Machine-learning estimates, not calculations

zinc-blende BAs, sodium interstitial beside interstitial hydrogen | ML-estimated HSE06 | binding energy for E_F pinned at mid-gap 1.05 eV
germanium, Re replacing a Ge atom next to Zn in place of one Ge atom | estimated HSE06 | complex binding energy with E_F at mid-gap 1.62 eV
polar orthorhombic HfO2, interstitial H atom next to W on the Hf sublattice | estimated HSE06 | binding energy at E_F = the conduction band's bottom -0.16 eV
c-In2O3, V_O defect adjacent to Cu occupying one In site | ML-estimated HSE06 | binding energy for Cu_In(-2) + v_O(+2) → Cu_In–v_O(0) 2.43 eV
wurtzite GaN, W on Ga's site next to interstitial Li | surrogate HSE06 | binding energy (attraction positive) for W_Ga(0) + Li_i(+1) + e⁻ → W_Ga–Li_i(0) 0.5 eV
cubic BN, Fe_B-Si_B complex | ML-HSE06 | neutral binding energy 2.76 eV
α-quartz SiO2, nearest-neighbour configuration of an interstitial Cu atom and one C atom in an interstitial position | ML-estimated HSE06 | stabilization energy of the pair in C_i(+2) + Cu_i(+1) → C_i–Cu_i(+3) -1.63 eV
wurtzite ZnO, copper atom at an interstitial site beside substitutional fluorine on the oxygen sublattice | ML-predicted HSE06 | binding energy associated with F_O(+1) + Cu_i(+2) → F_O–Cu_i(+3) -1.08 eV